{"compound": "amorphous Si–Al–O–N (32.5 at.% Si, 5.3 at.% Al, 40.4 at.% O and 21.8 at.% N)", "method": "ML-hybrid DFT (HSE06)", "remark": "a learned potential made the glass", "predicted gap with tail states [eV]": 4.8}
{"compound": "ScPdIn2", "space_group": "Cmcm, #63", "method": "ML-DFT (r2SCAN)", "resistivity at 300 K [μΩ cm]": 27}
{"compound": "KBaYSi2O7", "space_group": "P2_1/c, #14", "system": "nitrogen substitutional on oxygen (NO), under the most favorable growth conditions for the defect", "method": "ML-r²SCAN with HSE06 band edges", "remark": "further charges may be stable", "formation energy with Fermi level in mid gap [eV]": 1.3}
{"compound": "Sr7CaAl8I8O48", "space_group": "P42nm", "method": "ML-hybrid DFT (HSE06)", "predicted band gap [eV]": 3.4}
{"compound": "AuPd6Ru2", "space_group": "Fmmm", "method": "ML-DFT (r2SCAN)", "predicted band gap [eV]": 0.0}
{"compound": "amorphous InGeTe (atomic ratio In:Ge:Te = 20:41:39)", "method": "ML-r²SCAN+rVV10", "remark": "a learned potential made the glass", "density [g/cm³]": 5.7}
{"compound": "TaScO4/GaN", "method": "ML-r²SCAN with hybrid band edges", "remark": "a learned potential made the glass; this method failed a lab check", "electron barrier [eV]": 1.6}
{"compound": "amorphous ZrGeTeSe (atomic ratio Zr:Ge:Te:Se = 17:43:19:21)", "method": "ML-r²SCAN+rVV10", "remark": "a learned potential made the glass", "density [g/cm³]": 5.3}
{"compound": "La8InAl2", "space_group": "Immm", "method": "ML-DFT (PBEsol)", "bulk modulus [GPa]": 39}
{"compound": "FrHCl2", "space_group": "Immm, #71", "method": "ML-r²SCAN+rVV10", "energy of formation [eV per atom]": -1.5}
{"compound": "In0.3125Ga0.6875P/GaAs0.5P0.5 heterojunction on a (001) GaAs substrate", "method": "ML-HSE06 + spin-orbit coupling", "remark": "this method failed a lab check", "hole barrier from the first layer into the second [eV]": -0.3}
{"compound": "BeAl2Te4", "space_group": "I-4", "system": "neutral Te vacancy, Te-rich", "method": "ML-DFT (r2SCAN)", "defect formation energy [eV]": 2.9}
{"compound": "NbC4O4F(H2O)2 bilayer", "method": "ML-r²SCAN+rVV10", "remark": "this method failed a lab check", "work of separation [J/m²]": 0.36}
{"compound": "amorphous SiS (atomic ratio Si:S = 45:55)", "method": "ML-r²SCAN with HSE06's shift", "remark": "a learned potential made the glass; this method failed a lab check", "predicted Tauc gap [eV]": 2.6}
{"compound": "Au (110)–single-layer SnO interface", "method": "ML-r²SCAN+rVV10", "unrelaxed work of separation [J/m²]": 1.2}
{"compound": "Sc3Ni2Ru", "space_group": "P4/mmm, #123", "method": "ML-DFT (r2SCAN)", "plasma frequency [eV]": 5.0}